ML estimates for real and hypothetical materials (not first-principles results):

## a-SnSiSbSe (atomic ratio Sn:Si:Sb:Se = 5:15:21:59)
ML-r2SCAN+rVV10 results
remark: a learned potential made the glass
density: 4.44 g/cm³

## Sr3Mg3Ti2Ga20O40 (P-1)
ML-r2SCAN meta-GGA results
remark: without LO-TO splitting
top optical phonon: 822 cm⁻¹

## amorphous SiO2/HfO2 with an oxide layer of 75% Na and 25% Mo
ML-r2SCAN meta-GGA results
remark: a learned potential made the glass; this method failed a lab check; the HfO2 is largely crystalline
threshold shift: -1.397 V

## Ba2CuSnO5 (Cmc2_1)
ML-r2SCAN+rVV10 results
shear modulus: 39.1 GPa

## diphosphorus trisulfide (P2S3) (C2/m), (201) surface, from the bulk band edges
ML-HSE06 hybrid DFT results
ionization potential: 5.92 eV

## VFeWGe (F-43m)
ML-r2SCAN meta-GGA results
plasma frequency: 3.09 eV

## interface between TiSb and Ge(001)
ML-r2SCAN meta-GGA results
interface energy: 0.68 J/m²

## interface between Ti3Sb and diamond(111)
ML-r2SCAN with HSE06 band edges results
remark: this method failed a lab check
electron barrier: 3.91 eV